Approximate values: calculated results with some random noise added.

Approximate r2SCAN with hybrid band edges CBO (insulator minus the semiconductor) for a 4H-SiC channel with an a-La0.5Ta0.5O1.22N0.52 dielectric (remark: a learned potential made the glass; this method failed a lab check: barrier for electrons): about 0.0 eV.
For Bi-doped Pt at 600 K, the most negative segregation energy at the approximate r2SCAN level of theory is about -1.0 eV.
For the ε(-/0) − Ev of H_i in Cu2O (Pn-3m) (remark: the host may rearrange around H_i(-1)), approximate HSE06 yields 1.65 eV.
For a cubic C(110)/foordite SnNb2O6(100) stack, we find the approximate r2SCAN+rVV10 with HSE06 band edges valence band lineup (film measured from the substrate) to be -0.7 eV.
The approximate r2SCAN number for the vacancy formation energy (Evf) of diffusion of the In_Ni-V_Ni complex in fcc Ni (Fm-3m) is about 1.5 eV.
